Estimated by a model fitted to DFT

With ML-estimated r2SCAN+rVV10, we obtain for LaH2(111) [Fm-3m] deposited on KH(100) [Fm-3m] (remark: this method failed a lab check: work of separation) a work per unit area to separate the interface into two free surfaces of 0.36 J/m2. Calculations on Rh(110) [Fm-3m] deposited on CaMoO4(101) [I41/a] with ML-estimated r2SCAN+rVV10 (remark: this method failed a lab check: work of separation) yield a work per unit area to separate the interface into two free surfaces of 1.1 J/m2. With ML-estimated r2SCAN+rVV10, we obtain for TaB2(10-12) [P6/mmm] deposited on HfRu(100) [Pm-3m] a work per unit area to separate the interface into two free surfaces of 5.45 J/m2. Calculations on P63/mmc NiAs(10-10) on Fd-3m Ca2Nb2O7(110) with ML-estimated r2SCAN+rVV10 (remark: this method failed a lab check: work of separation) yield a work per unit area to separate the interface into two free surfaces of 0.46 J/m2. Calculations on LaRh(111) [Cmcm] deposited on V(110) [Im-3m] with ML-estimated r2SCAN+rVV10 yield a work per unit area to separate the interface into two free surfaces of 3.25 J/m2. With ML-estimated r2SCAN+rVV10, we obtain for Ba3SiO5(001) [I4/mcm] deposited on LaN(100) [Fm-3m] a work per unit area to separate the interface into two free surfaces of 0.69 J/m2. With ML-estimated r2SCAN+rVV10, we obtain for P63/mmc BN(0001) on Pnma K2SO4(100) a work per unit area to separate the interface into two free surfaces of 0.23 J/m2. Calculations on Cr(110)/C(001) (diamond type) with ML-estimated r2SCAN+rVV10 (remark: this method failed its lab check) yield a reversible work per unit area to separate the interface into two free surfaces of 3.88 J/m2. Calculations on VTc(100) [Pm-3m] deposited on ZnAl2Te4(100) [I-4] with ML-estimated r2SCAN+rVV10 (remark: this method failed a lab check: work of separation) yield a work per unit area to separate the interface into two free surfaces of 2.01 J/m2. Calculations on MnPt(101) [P4/mmm] deposited on Rb2O(111) [Fm-3m] with ML-estimated r2SCAN+rVV10 (remark: this method failed a lab check: work of separation) yield a work per unit area to separate the interface into two free surfaces of 0.57 J/m2. Calculations on SrP(10-10) [P-62m] deposited on AlInN2(100) [Pmc21] [wurtzite (11-20)] with ML-estimated r2SCAN+rVV10 yield a work per unit area to separate the interface into two free surfaces of 1.5 J/m2. With ML-estimated r2SCAN+rVV10, we obtain for K2Se3(010) [Cmc21] deposited on KBr(100) [Fm-3m] a work per unit area to separate the interface into two free surfaces of 0.29 J/m2.